Estimated by a model fitted to DFT

According to ML-estimated r²SCAN+rVV10, palladium(110)/Pd3S(001) has a separation work of 2.85 J/m^2.